These calculated values have been blurred a little, so none is exact.

In the approximate r²SCAN description of Se substituting for P at the In0.5Al0.5P/In0.5Ga0.5P(001) heterointerface (areal density 1.55 × 10¹⁴ cm⁻²), the partition energy (inside In0.5Al0.5P less inside In0.5Ga0.5P) is 0.14 eV.
The approximate r²SCAN lowest energy found relative to the nearest pair (charge +1, 3.57 Å apart) for the N–vacancy complex (N_O–Vac_O) in rhombohedral LaAlO3 is about 0.65 eV.
With exchange and correlation described by approximate HSE, the transition level above valence band (0/-2) for Sc on Hf's site next to interstitial H in HfZrO4 (Pc, an ordered alloy) is about 3.8 eV.
For a system consisting of Sb in W at 400 K, the approximate r²SCAN segregation energy at the deepest site is about -2.23 eV.
For the interface between Sc3CoC4 and CdSe(10-10) (remark: this method failed its lab check), the approximate r2SCAN with HSE06 band edges hole barrier is 1.33 eV.
Checked the approximate r2SCAN+rVV10 with HSE06 band edges conduction offset (film less substrate) for a TiO2(112) (I41/amd)/rhombohedral MnTiO3(01-12) stack and got about -1.19 eV.
